Estimated by a model fitted to DFT

With estimated DFT-r2SCAN, we obtain for interstitial hafnium diffusion in zinc selenide (q = +4) a migration barrier of 1.72 eV. Calculations on vacancy-assisted diffusion of substitutional carbon on oxygen sites in hafnia in #14 (monoclinic, q = -2) with ML-estimated DFT-r2SCAN yield a migration barrier of 3.25 eV. Calculations on a defect pair of titanium incorporated on the aluminum sublattice and lithium incorporated on the aluminum sublattice in alpha-aluminum oxide in #167 with ML-predicted DFT-HSE06 yield a binding energy Eb (neutral defects, energy released on pairing) of 3.75 eV. With surrogate DFT-HSE06, we obtain for As on N's site next to interstitial F in wurtzite GaN in P63mc a binding energy Eb (As_N^+1 + F_i^+1 + h⁺ ⇌ (As_N–F_i)^+3, energy released on pairing) of 1.68 eV. Calculations on interstitial F next to interstitial K in 3C-SiC in F-43m with estimated DFT-HSE06 yield a binding energy Eb (F_i^-1 + K_i^+1 ⇌ (F_i–K_i)^0, energy released on pairing) of 0.89 eV. With ML-estimated DFT-HSE06, we obtain for a defect pair of a zirconium vacancy and nitrogen incorporated on the oxygen sublattice in monoclinic zirconium dioxide in #14 (remark: shallow levels aren't counted) a (0/-2) defect level above the top of the valence band of 2.83 eV. Calculations on vacancy-assisted diffusion of substitutional tin on germanium sites in germanium (q = 0) with surrogate DFT-r2SCAN yield a migration barrier of 1.09 eV. Calculations on a defect pair of a nitrogen interstitial defect and a potassium interstitial defect in monoclinic gallium(III) oxide with ML-predicted DFT-HSE06 (remark: shallow levels aren't counted) yield a (+2/+1) defect level above the top of the valence band of 1.98 eV. With ML-DFT-HSE06, we obtain for a defect pair of a chlorine interstitial defect and a chlorine interstitial defect in rutile germania a binding energy Eb (Cl_i^-1 + Cl_i^-1 ⇌ (Cl_i–Cl_i)^-2, energy released on pairing) of 0.74 eV. Calculations on a defect pair of antimony incorporated on the hafnium sublattice and boron incorporated on the zirconium sublattice in ordered Hf0.5Zr0.5O2 in #7 (alloy in an ordered configuration) with surrogate DFT-HSE06 (remark: shallow levels aren't counted) yield a (-2/-4) defect level above the top of the valence band of 5.43 eV. With ML-estimated DFT-HSE06, we obtain for a defect pair of zinc incorporated on the aluminum sublattice and arsenic incorporated on the nitrogen sublattice in aluminum nitride (remark: shallow levels aren't counted) a (+4/+3) defect level below the bottom of the conduction band of 5.19 eV. Calculations on a defect pair of an iron interstitial defect and tellurium on a lattice site in silicon with estimated DFT-HSE06 yield a binding energy Eb (neutral defects, energy released on pairing) of 0.43 eV.